None of the values below was calculated or measured; each is a machine-learned estimate of what the named method would yield. Some random noise has been added.

Estimated work of separation for an interface holding B at an areal density of 10.3 nm^-2 between Cu(001) and HfO2(-111) (baddeleyite structure) (remark: not checked against measurements) (ML-r2SCAN): about 1.0 J/m2.
The entry for a vacancy decorated with one N and one In on adjacent substitutional sites in germanium (remark: all defects neutral) records the ML-HSE06 cumulative binding energy as 2.90 eV.
Checked the ML-r2SCAN relaxed work of separation (cost per unit area of detaching the film, with the impurity on the more favourable face) for Pt(001) on SrMoO4(112) (scheelite structure) with 1.2e15 atoms/cm² of O between them (remark: not checked against measurements) and got 0.0 J/m2.
The binding energy (neutral pair relative to its separate neutral parts, positive if bound) for substitutional Se on the Ge site with the S_i defect as its nearest neighbour in SiGe, ordered as zinc blende (the real alloy is random), according to ML-HSE06, is 1.5 eV.
